formula & space group & theory & predicted energy difference ΔE (absorption onset minus band gap) [eV] \\
\hline
FrBiHgBr₆ (francium bismuth mercury bromide) & P312, trigonal & ML-r2SCAN+rVV10 shifted to the HSE06 gap & 0.15 \\
AlO₂ (aluminum oxide) & C2/m, monoclinic & ML-r2SCAN shifted to the HSE06 gap & 0.30 \\
ZnAl₂SiAs₄ & I4̄, tetragonal & ML-r2SCAN shifted to the HSE06 gap + SOC & 0.54 \\
ordered Sr₀.₅Ca₀.₅Se & P4/mmm, tetragonal & ML-r2SCAN+rVV10 shifted to the HSE06 gap & 0.47 \\
Mg₄Ga₄Se₅Te₅ & Cm, monoclinic & ML-r2SCAN+rVV10 shifted to the HSE06 gap & 0.48 \\
Re₂As₅Rh₃Br₁₀ & P6̄2c, hexagonal & ML-r2SCAN+rVV10 shifted to the HSE06 gap & 0.16 \\
CoAl₅(AsO₄)₆ & R3, rhombohedral & ML-r2SCAN+U shifted to the HSE06 gap & 0.07 \\
Zn2PdPuO6 & P21/c & ML-r2SCAN shifted to the HSE06 gap & 0.12 \\